Surrogate-model predictions

Calculations on the P6_3/mcm Sc5Si3(10-10)/Fm-3m Yb(100) interface with estimated r2SCAN+rVV10 yield a work of separation W_sep of 2.06 J m-2.
With estimated r2SCAN+rVV10, we obtain for Ba(110) on VN(110) (rock salt structure) (remark: this method has passed no lab check, and failed one on pairs that react) a work of separation W_sep of 2.27 J m-2.
Calculations on the P3_121 GaPO4(0001)/P-3m1 ZrS2(0001) interface with estimated r2SCAN+rVV10 yield a work of separation W_sep of 0.14 J m-2.
Calculations on the Al(111)/TaN-terminated ε-TaN-type TaN(11−21) interface with estimated r2SCAN+rVV10 (remark: this method has passed no lab check, and failed one on pairs that react) yield a work of separation W_sep of 2.5 J m-2.
Calculations on the P4_2/mnm RuO2(100)/Pnma PbCl2(001) interface with estimated r2SCAN+rVV10 (remark: this method failed a lab check: work of separation) yield a work of separation W_sep of 0.51 J m-2.
With estimated r2SCAN+rVV10, we obtain for P-421c Pd4S(110) on R-3m GaGeTe(0001) (remark: this method failed a lab check: work of separation) a work of separation W_sep of 1.31 J m-2.
With estimated r2SCAN+rVV10, we obtain for the Cmcm CaAg(010)/Pnma BaCu2Se2(101) interface (remark: this method failed a lab check: work of separation) a work of separation W_sep of 1.19 J m-2.
With estimated r2SCAN+rVV10, we obtain for the Fd-3m Gd2Sn2O7(110)/Cc Cu2GeS3(010) interface a work of separation W_sep of 0.87 J m-2.
With estimated r2SCAN+rVV10, we obtain for the P6/mmm NbB2(10-11)/Fd-3m MgCu2(110) interface a work of separation W_sep of 2.64 J m-2.
Calculations on the Pm-3m SrTiO3(110)/P2_13 ZrOS(110) interface with estimated r2SCAN+rVV10 yield a work of separation W_sep of 1.65 J m-2.
Calculations on Fd-3m MgAl2O4(100) on P4/nmm CaHI(001) with estimated r2SCAN+rVV10 yield a work of separation W_sep of 0.4 J m-2.
Calculations on the I4/mcm Zr2Ni(211)/P-3m1 PdTe2(0001) interface with estimated r2SCAN+rVV10 yield a work of separation W_sep of 2.87 J m-2.
Calculations on F-43m BeTe(100) on Fm-3m LiF(100) with estimated r2SCAN+rVV10 yield a work of separation W_sep of 0.71 J m-2.
With estimated r2SCAN+rVV10, we obtain for Fm-3m Cu(100) on P63/mmc CuAlO2(10-10) (remark: this method failed a lab check: work of separation) a work of separation W_sep of 1.08 J m-2.
Calculations on the P4_2/mnm Ti2N(210)/Fm-3m CaF2(110) interface with estimated r2SCAN+rVV10 (remark: this method failed a lab check: work of separation) yield a work of separation W_sep of 0.91 J m-2.
Calculations on I-4 Zr3Te(110) on P63/mmc Nb2GaC(0001) with estimated r2SCAN+rVV10 yield a work of separation W_sep of 4.34 J m-2.
Calculations on the AgMg(110)/Al2SiO5(001) interface with estimated r2SCAN+rVV10 (remark: this method failed a lab check: a work of adhesion's change between two substrates) yield a work of separation W_sep of 1.08 J m-2.
Calculations on the Fm-3m LaH2(111)/Fd-3m LiGa(111) interface with estimated r2SCAN+rVV10 yield a work of separation W_sep of 0.91 J m-2.
With estimated r2SCAN+rVV10, we obtain for the P6_222 TaGe2(0001)/P-31c Ti6O(0001) interface a work of separation W_sep of 4.77 J m-2.
Calculations on the Ag(111)/CeO2(111) interface with estimated r2SCAN+rVV10 (remark: this method failed a lab check: a work of adhesion's change between two substrates) yield a work of separation W_sep of 0.9 J m-2.
Calculations on the I4/mmm NbGa3(112)/Pnma TlAgTe(100) interface with estimated r2SCAN+rVV10 (remark: this method failed a lab check: work of separation) yield a work of separation W_sep of 0.92 J m-2.
Calculations on the P-3m1 CaMg2Sb2(0001)/P6_3mc BeO(0001)B interface with estimated r2SCAN+rVV10 yield a work of separation W_sep of 1.13 J m-2.
With estimated r2SCAN+rVV10, we obtain for the I4_1/a CaWO4(001)/Pm-3m K3OI(100) interface a work of separation W_sep of 1.2 J m-2.
Calculations on Fm-3m Cu(100) on R-3m NaLuS2(0001) with estimated r2SCAN+rVV10 (remark: this method failed a lab check: work of separation) yield a work of separation W_sep of 0.49 J m-2.